Rough figures, taken from calculations and perturbed at random.

For Ga- or In-site Sc at the In0.5Ga0.5P-on-GaAs(001) interface (1.56×10¹⁴ per cm²), the approximate DFT-HSE06 segregation energy from bulk In0.5Ga0.5P is about 0.14 eV.
Note on the sulfur-beryllium pair (S_O–Be_Ga) in beta-gallium oxide (C2/m): metastable (2+/+) thermodynamic transition level above the valence band edge with approximate DFT-r2SCAN is -0.02 eV.
Approximate DFT-HSE06 | the fluorine-tin pair (F_i–Sn_In) in bixbyite indium oxide (remark: F_i can rearrange into a lower defect) | binding energy for E_F = E_v + E_g/2 (isolated defects minus complex) | about 0.63 eV
Question: For a-Y0.8Ca0.2O1.4/GaN (remark: a learned potential made the glass), what is the valence band offset (VBO, barrier for holes) in approximate r²SCAN with hybrid band edges? Answer: 0.60 eV.
The Schottky barrier to the conduction band obtained with approximate r²SCAN with HSE06 band edges for V2AlC/ZnO(000-1) (remark: this method failed its lab check) is -0.11 eV.
Density functional theory with approximate DFT-r2SCAN puts the binding energy for (P_C–N_i)^{2+} from P_C^{+} + N_i^{+} (isolated defects minus complex) for the nitrogen-phosphorus pair (N_i–P_C) in 4H-silicon carbide (P63mc) (remark: N_i can rearrange into a lower defect) at about -0.63 eV.
Property: Schottky barrier to the conduction band; system: the hexagonal V2AlC(0001)/orthorhombic CuSbS2(001) interface (remark: this method failed a lab check: a barrier's change between two metals on one substrate); approximate r²SCAN+rVV10 with HSE06 band edges value: about 0.50 eV.
According to approximate DFT-r2SCAN, the Gibbs energy of GB segregation for Mo-doped Pd at 500 K equals about 0.03 eV.
